# Output of a DFT surrogate for known or invented materials (not simulated directly)

ML-HSE06+SOC gives the Ga0.6875In0.3125Sb/In0.5625Ga0.4375As0.125Sb0.875 heterojunction, coherently strained to (001)-oriented InAs (remark: this method failed a lab check) a conduction band offset of In0.5625Ga0.4375As0.125Sb0.875 with respect to In0.3125Ga0.6875Sb of -0.17 eV. ML-r²SCAN gives Si28Sn7Ge4SbOs40 (space group P4/mmm) an E_form of -0.19 eV per atom. ML-HSE06 predicts that N_C in C5H9NS2 (space group P-1) (remark: further charges may be stable) has a (0/-) thermodynamic transition level above the valence band edge of 2.17 eV. ML-r2SCAN+rVV10 gives YSnSe (space group P4/nmm) an E_form of -1.43 eV per atom. ML-HSE06 gives NaAsF4 (space group P2_1) a high-frequency dielectric constant of 2.08. ML-r²SCAN gives the (010) surface of MgTiMo3O12 (space group Pna21) an Ead of Cl using r²SCAN of 0.50 eV. ML-r2SCAN+rVV10 predicts that ScC3N5 (space group P2/m) has an E_form of -0.45 eV per atom. ML-r2SCAN+rVV10 with HSE06 band edges predicts that a film of hexagonal CuScO2(10-10) on cubic BaSnO3(110), fit 2 has a valence band offset of CuScO2 with respect to BaSnO3 of 2.09 eV. ML-r²SCAN gives TmRh3B2 (space group P6/mmm) a plasma frequency ωp of 4.88 eV. ML-r2SCAN+U+rVV10 predicts that Li2MnCl5 (space group Cm) has a mh* of 3.12 m_0. ML-r2SCAN+rVV10 gives K2YScSn2Te6 (space group P3m1) a mh* of 0.45 m_0. ML-r²SCAN gives Na3Tl2Co3Mo2 (space group P4/mmm) a plasma frequency ωp of 3.00 eV. ML-r2SCAN+rVV10 gives the Y(10-10)/ML BiOCl junction a rigid work of separation of 5.31 J m⁻². ML-r2SCAN+U gives V_Ac^0 in AcAgO3 (space group Pnma) (Ac-rich conditions) a defect formation energy of 12.80 eV. ML-r²SCAN gives Hf5Fe4Sb2Rh2 (space group P2/c) a plasma frequency ωp of 2.05 eV. ML-r²SCAN gives Th5Rh19B12 (space group P-62m) a G of 99 GPa. ML-r²SCAN predicts that a dilute Fe impurity in Nb has an impurity solution energy relative to its pure element of 0.38 eV. ML-r2SCAN+rVV10 gives K2Y2ZrSe6 (space group C2/m) an E_form of -1.92 eV per atom. ML-r²SCAN predicts that SiO2/HfO2 (amorphous, oxide dipole layer with La/Ti = 75/25) (remark: a learned potential made the glass; this method failed a lab check; the HfO2 is largely crystalline) has a threshold-voltage change (ΔVTH) of -0.496 V. ML-r²SCAN predicts that Si0.46Ta0.44Hf0.1O2.22 glass (remark: a learned potential made the glass) has a dielectric constant κ (static) of 9.3. ML-r2SCAN+rVV10 predicts that the PdBi2/ML MoTe2 junction has a rigid work of separation of 0.35 J m⁻². ML-r2SCAN+rVV10 gives Tl3OCl (space group P6_3/mmc) a mh* of 0.48 m_0. ML-r2SCAN+rVV10 with HSE06 band edges predicts that the Cu(110)/ML Bi2Se3 junction (remark: this method failed a lab check) has an n-type barrier height of -0.81 eV. ML-r2SCAN+rVV10 gives SnH10CN10O2 (space group P-1) an estimated VBM–CBM gap of 3.90 eV. ML-r2SCAN+rVV10 with HSE06 band edges predicts that a film of rhombohedral CdCN2(11-20) on orthorhombic Rh2O3(100) has a valence band offset of CdCN2 with respect to Rh2O3 of -0.29 eV. ML-HSE06 predicts that Vac_O in CdCoFe2V2O10 (space group C2) (remark: further charges may be stable) has a (+/0) thermodynamic transition level above the valence band edge of 2.61 eV. an ML model of a dielectric-dependent hybrid+SOC predicts that the BaSnO3/KNbO3 heterojunction, coherently strained to (001)-oriented BiGaO3 (remark: this method failed a lab check) has a conduction band offset of KNbO3 with respect to BaSnO3 of -0.41 eV. ML-r2SCAN+rVV10 with HSE06 band edges gives a hexagonal PdTe(0001) contact on orthorhombic GeF2(011) (remark: this method failed a lab check) an n-type barrier height of 2.77 eV. ML-r2SCAN+U and HSE06 predicts that Sr2MnNbO6 (space group P2) has a static dielectric constant κ of 30.0. ML-r²SCAN gives the (11-20) surface of VAl10O16 (space group R3m) (from the bulk band edges) an E_vac − E_VBM of 3.85 eV. ML-r²SCAN predicts that Ba-doped Cu at 750 K has a grain-boundary segregation free energy ΔG_seg of -2.28 eV. ML-GGA-PBEsol gives EuTi4InGa5Au3 (space group P2/m) a G of 52 GPa.